Machine-learning estimates, not calculations

Sn(100) deposited on MoSi2(001) was studied in ML-r2SCAN+rVV10 (remark: this method has passed no lab check, and failed one on pairs that react), where its ideal work of separation (W_sep) equals 1.59 J/m2.